Machine-learning estimates, not calculations

With estimated r2SCAN+rVV10, we obtain for P-6m2 WC(10-11) on Immm CsO(010) (remark: this method failed a lab check: work of separation) a work of separation of 2.35 J/m².
With estimated r2SCAN+rVV10, we obtain for rhombohedral praseodymium aluminate (10-14) on top of rhombohedral lanthanum aluminate (11-20) a work of separation of 3.31 J/m².